Values estimated by a neural network for possibly hypothetical materials (not simulated directly):

Pd2Si on 6H-SiC(000-1); ML-r2SCAN; interface energy: 1.8 J/m²
PtSi on top of AlN(0001); ML-r2SCAN; interface energy: 1.6 J/m²
MoB on top of Ga$_{2}$AsP(110); ML-r2SCAN; interface energy: 1.7 J/m²
BeAu on top of AlSb(001); ML-r2SCAN; interface energy: 0.6 J/m²
TiAl$_{3}$ on top of Si(001); ML-r2SCAN; interface energy: 1.1 J/m²
YIn$_{3}$ on top of BAs(110); ML-r2SCAN; interface energy: 0.6 J/m²
AuGa2 on 3C-SiC(110); ML-r2SCAN; interface energy: 1.9 J/m²
RuB$_{2}$ on top of Si(111), with Er segregation; ML-r2SCAN; interface energy: 0.5 J/m²
WIr$_{3}$ on top of InGaP$_{2}$(001); ML-r2SCAN; interface energy: 1.0 J/m²
WRh$_{3}$ on top of CdZnTe$_{2}$(110); ML-r2SCAN; interface energy: 1.1 J/m²
Hf$_{5}$Si$_{3}$ on top of Si(001), with Ba segregation; ML-r2SCAN; interface energy: 0.9 J/m²
Re on top of 3C-SiC(001); ML-r2SCAN; interface energy: 2.2 J/m²